Estimates, from a fitted model

ML-estimated static dielectric constant
LiNiAsO4 | 8.1
NaBe3.95Mn0.05SbO7 | 10.0
BaDyNO5 | 11.6
TiP2O3Br8 [#14] | 6.1
NaAs2H5CO6 | 5.8
Cs7Zr3PO12 | 10.9
K2MnSi2Ag4O8 | 9.5
YTiPS6 | 15.3
ErPdTaO6 | 18.1
Bi0.4Y0.6VO4 | 22.2
Hg4ErB3O10 | 10.8
NI | 6.3
BaH4C5N2O5 | 5.3
CaCN | 8.6
Er2Zr2O7 [#225] | 36.9
La2Tc2O7 | 23.7